Compound	Method	Remark	Result
amorphous germanium-silicon-antimony (12 at.% Ge, 55 at.% Si and 33 at.% Sb)	ML-r2SCAN+D3	a learned potential made the glass	estimated gap without tail states 1.36 eV
amorphous bismuth-germanium-selenium-sulfur (12 at.% Bi, 19 at.% Ge, 34 at.% Se and 35 at.% S)	ML-r2SCAN+D3	a learned potential made the glass	estimated gap without tail states 1.99 eV
amorphous Si-Al-Sr-O (cation ratio Si:Al:Sr = 54:42:4)	ML-r2SCAN	a learned potential made the glass	estimated gap with tail states 4.55 eV
amorphous As54Mg42Ti4 oxide	ML-r2SCAN	a learned potential made the glass	estimated gap with tail states 3.39 eV
amorphous Si30.1Mg5.7O60.3N3.8	ML-HSE06	a learned potential made the glass	estimated gap with tail states 5.12 eV
amorphous Si66Y26Ti8 oxide	ML-r2SCAN	a learned potential made the glass	estimated gap with tail states 3.54 eV
amorphous Si53Sr31Y11Ti5 oxide	ML-r2SCAN	a learned potential made the glass	estimated gap with tail states 3.67 eV
amorphous Si69Al28La3 oxynitride with 26% N	ML-r2SCAN	a learned potential made the glass	estimated gap with tail states 3.54 eV
amorphous germanium-arsenic-tellurium-sulfur (24 at.% Ge, 34 at.% As, 23 at.% Te and 19 at.% S)	ML-HSE06	a learned potential made the glass	estimated gap without tail states 1.61 eV
amorphous germanium-arsenic-antimony-tellurium (43 at.% Ge, 11 at.% As, 18 at.% Sb and 28 at.% Te)	ML-HSE06	a learned potential made the glass	estimated gap without tail states 1.26 eV
amorphous Si31.5Ti3Y2.6O43.5N19.5	ML-r2SCAN	a learned potential made the glass	estimated gap with tail states 2.22 eV
amorphous Se12As18Te70	ML-r2SCAN+D3	a learned potential made the glass	estimated gap without tail states 0.95 eV
amorphous silicon-antimony-tellurium-sulfur (6 at.% Si, 10 at.% Sb, 73 at.% Te and 11 at.% S)	ML-HSE06	a learned potential made the glass	estimated gap without tail states 1.29 eV
amorphous Si32.7Al2.8O54.2N10.3	ML-r2SCAN	a learned potential made the glass	estimated gap with tail states 4.19 eV
amorphous Si28.3Ta5O62N4.7	ML-HSE06	a learned potential made the glass	estimated gap with tail states 4.23 eV
amorphous gallium-germanium-tellurium-selenium (12 at.% Ga, 30 at.% Ge, 37 at.% Te and 21 at.% Se)	ML-HSE06	a learned potential made the glass	estimated gap without tail states 1.54 eV